Rough figures, taken from calculations and perturbed at random

approximate HSE06 gives F on S's site next to W on Mo's site in 2H-MoS2 [P63/mmc] a binding energy at E_F = the valence band's top of -0.03 eV.
approximate r2SCAN predicts that the +1 state of Au_int in θ-Al2O3 has a migration barrier (along [0 1 0]) of 0.19 eV.
approximate HSE06 predicts that a complex of Nb on the Ti sublattice and the V_Ti defect at nearest-neighbour separation in anatase (TiO2) (remark: the host may rearrange around Nb_Ti–v_Ti(+2); the host may rearrange around Nb_Ti–v_Ti(+1)) has a +2/+1 charge-state transition energy above the VBM of 0.76 eV.
approximate HSE06 predicts that Hf replacing an Al atom paired with N on the O site in rhombohedral LaAlO3 (remark: Hf_Al–N_O(+4) has rearranged away from the named sites; Hf_Al–N_O(+4) may not be converged) has a thermodynamic charge transition level (+4/+2) from the valence band of 0.75 eV.
approximate HSE06 predicts that the Be_Al-C_N complex in wurtzite AlN [P63mc] (remark: Be_Al–C_N(+4) may not be converged) has a transition level above valence band (+4/0) of 0.64 eV.
approximate HSE06 gives Sn at a site normally held by C next to C at an interstitial site in C [Fd-3m] (remark: Sn_C–C_i(-1) may not be converged) a reaction energy gain for Sn_C(0) + C_i(-1) → Sn_C–C_i(-1) of 3.47 eV.
approximate HSE06 gives a nearest-neighbor pair of an O vacancy and a vacancy on the O site in hexagonal La2O3 a binding energy (positive if they attract) (v_O(+1) + v_O(+1) → v_O–v_O(+2)) of -0.33 eV.
approximate HSE06 predicts that a nearest-neighbor pair of an extra, interstitial gallium atom and arsenic replacing a nitrogen atom in wurtzite GaN has a binding energy (positive if they attract) (As_N(0) + Ga_i(+1) → As_N–Ga_i(+1)) of 0.62 eV.
approximate HSE06 gives the nearest-neighbour pair of one Si atom in place of a host Hf atom and C occupying one O site in Hf0.5Zr0.5O2 in hafnia's polar orthorhombic form, with Hf and Zr in alternate (001) planes a transition level above valence band (+4/+2) of 2.65 eV.
approximate HSE06 gives F on O's site next to Sr on Hf's site in m-HfO2 a Fermi-level-dependent binding energy at the conduction band's bottom of 0.35 eV.
approximate HSE06 gives the first-neighbour pair formed by Mg occupying one Si site and Mg occupying one Si site in α-quartz SiO2 (remark: Mg_Si–Mg_Si(-3) may not be converged; Mg_Si–Mg_Si(-4) may not be converged; Mg_Si–Mg_Si can rearrange into a lower defect) a -3/-4 charge-state transition energy above the VBM of 4.79 eV.
approximate r2SCAN gives vacancy-mediated Hf_Y (V_Y partner) with charge -2 in Y2O3 (bixbyite) a migration barrier (in all three dimensions) of 3.26 eV.
approximate HSE06 predicts that the Mg_Si substitutional defect directly beside Al substituting for Si in 4H-SiC has a E_B (neutral) of 0.77 eV.
approximate HSE06 gives C on Si's site next to C on Si's site in zinc-blende SiGe (an ordered alloy) (remark: C_Si–C_Si can rearrange into a lower defect; C_Si(0) can rearrange into a lower defect) a E_B (neutral) of -0.34 eV.
approximate HSE06 predicts that interstitial H as a nearest neighbour of Ti on the Mg sublattice in rock-salt MgO has a binding energy with pair and constituents neutral of 1.85 eV.
approximate HSE06 predicts that a complex of arsenic in place of one silicon atom and an As_Si substitution in silicon has a stabilization energy of the pair in As_Si(+1) + As_Si(+1) + 2 e⁻ → As_Si–As_Si(0) of -0.3 eV.
approximate HSE06 gives the C-on-O substitution in the first coordination shell of Si substituting for Ga in monoclinic Ga2O3 a binding energy of the neutral pair of 0.74 eV.
approximate HSE06 predicts that a nearest-neighbor pair of a V_Si vacancy and phosphorus at a silicon site in hafnon, HfSiO4 (remark: P_Si–v_Si(-3) may not be converged; P_Si–v_Si can rearrange into a lower defect; v_Si(-4) may not be converged; v_Si can rearrange into a lower defect) has a binding energy for E_F pinned at mid-gap of 0.91 eV.
approximate HSE06 gives a complex of La substituting for Zr and a single Ta atom replacing Zr at nearest-neighbour separation in baddeleyite (ZrO2) (remark: the host may rearrange around La_Zr–Ta_Zr(+2); the host may rearrange around La_Zr(+1)) a defect-pair binding energy for La_Zr(+1) + Ta_Zr(+1) → La_Zr–Ta_Zr(+2) of -0.1 eV.
approximate HSE06 predicts that Li on interstitial sites carrying total charge +1 in BN (hexagonal) has a diffusion barrier (within the (0 0 1) plane) of 0.57 eV.
approximate HSE06 gives the Si vacancy paired with an extra, interstitial H atom in β-Si3N4 (remark: the host may rearrange around v_Si–H_i(+1); the host may rearrange around v_Si–H_i(0)) a +1/0 level relative to the VBM of 0.47 eV.
approximate HSE06 predicts that a N atom occupying an O site in InGaZnO4 [P2/m] (an ordered alloy) (remark: N_O(+5) may not be converged; N_O(+4) may not be converged) has a thermodynamic +5/+4 level above the valence band of -0.28 eV.
approximate HSE06 predicts that a complex of La at a site normally held by Ca and the F vacancy at nearest-neighbour separation in fluorite CaF2 (remark: La_Ca–v_F(+2) is lower with its parts further apart) has an energy gain upon La_Ca(+1) + v_F(+1) → La_Ca–v_F(+2) of -1.04 eV.
approximate HSE06 gives the Al_Si-V_N complex in Si2N2O [Cmc21] (remark: Al_Si–v_N(+2) can rearrange into a lower defect; Al_Si–v_N can rearrange into a lower defect; v_N(+3) can rearrange into a lower defect; v_N can rearrange into a lower defect) a binding energy (positive if they attract) (Al_Si(-1) + v_N(+3) → Al_Si–v_N(+2)) of 2.78 eV.
approximate HSE06 gives the In_Ga-S_As pair in zinc-blende GaAs [F-43m] a binding energy (positive if they attract) (between neutral defects) of -0.02 eV.
approximate r2SCAN predicts that interstitially diffusing Ar carrying total charge 0 in SnO (tetragonal) (remark: The lowest form's or the saddle's largest moves, in the smaller cell and then in HSE06, add up to over 0.8 Å, so HSE06's value is less sure) has a kinetic barrier to long-range diffusion (within the (0 0 1) plane) of 0.24 eV.
approximate HSE06 gives the 1NN complex of Cu occupying one Zn site with a single Li atom replacing Zn in wurtzite ZnO [P63mc] (remark: a level of Li_Zn(0) may be missing; Li_Zn probably holds its hole too weakly here) a charge-neutral pair binding energy of 0.97 eV.